Surrogate-model predictions

ML-estimated HSE06 hybrid DFT run on 4H-SiC, pair made of C-site Se and Si-site Ge (Se_C–Ge_Si) finished: pairing energy ((Ge_Si–Se_C)[2+] from Ge_Si[0] + Se_C[2+], positive if bound) = -0.07 eV
ML-estimated HSE06 hybrid DFT run on monoclinic HfO2, pair made of Hf-site Mo and Hf-site C (Mo_Hf–C_Hf) finished: pairing energy ((C_Hf–Mo_Hf)[4-] from C_Hf[3-] + Mo_Hf[-], positive if bound) = 0.68 eV